Estimates, from a fitted model

ML-estimated highest Γ-point phonon frequency [cm⁻¹]:
Mo2Pd2C [P63/mmc, no. 194] | 609
Ca2TiTa2B4O15 | 1303
EuAl3(BO3)4 | 1324
Rb3NiO2 | 520
PdSnC5Cl3O5 | 1902
K3Ag3Hg4N18 | 1637
LaIn0.9Fe0.1O3 | 641
Rb2HfAs2O8 | 940